| Formula | Space group | Case | Theory | Remark | Result |
|---|---|---|---|---|---|
| F$_{4}$MgSr | Cmc2$_{1}$ | vacant fluorine site (Va$_{F}$) | ML-DD-RSH-CAM | further charges may be stable | charge-state transition level (0/−) referenced to the VBM 9.3 eV |
| BiInS | P-3m1 | (01-13) surface | ML-r2SCAN+rVV10 | - | workfunction 4.4 eV |
| InAs–MgS$_{1-x}$Te$_{x}$ (x = 0.5) heterointerface (substrate: GaSb(001)) | - | - | ML-HSE06 with spin–orbit coupling | this method failed a lab check | band offset VBM(InAs) − VBM(MgS$_{0.5}$Te$_{0.5}$) 0.9 eV |
| AuBi$_{2}$Mg$_{6}$ | P-62m | - | ML-DFT (r2SCAN) | - | electrical resistivity at 300 K 35 uOhm cm |